Surrogate-model predictions

{"formula": "crystalline InGaZnO4, with Ga and Zn ordered in rows", "case": "nearest-neighbour configuration of an interstitial H atom and Ti on the In sublattice", "xc": "ML-estimated HSE06", "E_B (neutral) [eV]": -0.19}